Q: What does ML-r2SCAN give for La4PtSn (P21/m)?
A: The reflectance at 633 nm is 56.7 %.

Q: What does ML-r2SCAN give for tetragonal AlV₃Zn₂ (#141)?
A: The reflectance at 633 nm is 53.5 %.